Properties predicted by machine learning for materials that may not exist (not first-principles results).

HfC/3C-SiC(100) interface by ML-DFT (r2SCAN) → interfacial energy 2.60 J/m2